Estimated by a model fitted to DFT

At the ML-estimated r2SCAN+rVV10 level, orthorhombic BiTi₈O₇(010)/rhombohedral MoB₂(101̄4) shows a work of separation (WoS) of 2.8 J m⁻².

According to ML-estimated r2SCAN+rVV10, orthorhombic YBO₃(100)/cubic ErNiSb(110) has a work of separation (WoS) of 1.7 J m⁻².

At the ML-estimated r2SCAN+rVV10 level, hexagonal YGa₂(112̄0)/cubic GaAs(111)B (remark: this method failed a lab check: work of separation) shows a work of separation (WoS) of 1.9 J m⁻².

At the ML-estimated r2SCAN+rVV10 level, tetragonal FeGa₃(001)/tetragonal LaCuOS(001) shows a work of separation (WoS) of 2 J m⁻².

At the ML-estimated r2SCAN+rVV10 level, FeB-type ZrGe(110)/cubic LaMg(100) shows a work of separation (WoS) of 2.2 J m⁻².

At the ML-estimated r2SCAN+rVV10 level, cubic LaRu₂(100)/body-centered cubic V(110) shows a work of separation (WoS) of 4.2 J m⁻².

At the ML-estimated r2SCAN+rVV10 level, Mg(0001) on top of Si-terminated Mo₃Si(110) (A15 type) (remark: this method has passed no lab check, and failed one on pairs that react) shows an interfacial cleavage energy of 2 J m⁻².

At the ML-estimated r2SCAN+rVV10 level, hexagonal Mg(101̄0)/hexagonal MoP(101̄1) shows a work of separation (WoS) of 2.4 J m⁻².

At the ML-estimated r2SCAN+rVV10 level, Imma BaAg2(011) on F-43m ZrCoBi(110) (remark: this method failed a lab check: work of separation) shows a work of separation (WoS) of 1.6 J m⁻².

According to ML-estimated r2SCAN+rVV10, tetragonal MoSi₂(001)/rhombohedral Y₆WO₁₂(011̄2) (remark: this method failed a lab check: work of separation) has a work of separation (WoS) of 1.4 J m⁻².

According to ML-estimated r2SCAN+rVV10, trigonal V₆C₅(0001)/α-W(111) has a work of separation (WoS) of 5 J m⁻².

At the ML-estimated r2SCAN+rVV10 level, monoclinic TaON(100)/B1 KI(100) shows a work of separation (WoS) of 0.6 J m⁻².